# A fitted model's guesses for possibly hypothetical materials (not first-principles results)

With ML-r²SCAN+rVV10, we obtain for BiSbTeO2 [R3m] a bulk modulus of 49.7 GPa.

Calculations on Al9C3Ga3Ge4Sn [P-6m2, hexagonal] with ML-r2SCAN yield a bulk modulus of 92 GPa.